Estimates, from a fitted model

Columns: ML-estimated volume per atom [Å³ per atom]; ML-estimated Debye temperature [kelvins]; ML-estimated incompressibility [GPa]; ML-estimated melting temperature [kelvins]; ML-estimated formation enthalpy [eV atom⁻¹]
Ga2NO14P4S6 = 16.9 304 20.2 670 -1.65
Bi7C12Mn8Tb21 = 20 258 86 1700 -0.63
NaDyI2H4O9 = 12.5 285 40.7 800 -1.33
AlNi4 = 11.3 450 178 1500 -0.35
BaNaBiSe3 = 30 183 31.0 1100 -1.23
Ca5Co3ClO9 = 12.9 447 119 1700 -2.47
Tl2.8Rb1.2Si5O12 = 16.4 308 41.9 1100 -2.57
SmGa2Br8 = 33 128 13.4 570 -1.45
KTa6PbCl18 = 24 174 30.0 910 -1.49
In3AuO6 = 12.7 361 166 1700 -1.46
Co3TeSe3Cl = 19.8 249 49.0 1100 -0.44
Ba3NdBiO6 = 18.9 275 82 1900 -2.72
V2Zn2O6F = 12.3 410 87 1300 -2.28
Ba7In2Te6F8 (C2/m) = 27 202 39.9 1400 -2.75
Fe2CoSi2O7 (P-421m) = 11.1 517 125 1500 -2.30
CsNaPS3 = 28 197 18.4 870 -1.11
NdTmS3 = 23 283 81 1900 -2.35
Tb2CuO4 = 12.5 388 147 2000 -3.01
NaAgC2O2 = 13.9 267 36.4 790 -0.79
KNaH4S2N2O6 = 11.8 337 24.1 630 -1.23
Li2Sn2O5 = 11.0 481 112 1700 -2.07
CuAs5C2Se = 23 205 26.8 720 0.37
Co2Ni(AsO4)2 = 11.5 439 106 1500 -1.45
ScH2C3O2 = 11.0 385 35.2 840 -1.08